Estimated by a model fitted to DFT

Within ML-predicted r2SCAN+rVV10, the A15 Nb3Au(111)/β-W(111) interface is found to have a work of interfacial separation of 6.36 J/m^2.
Within ML-predicted r2SCAN+rVV10, the orthorhombic IrSi(101)/hexagonal WC(11-20) interface is found to have a work of interfacial separation of 3.92 J/m^2.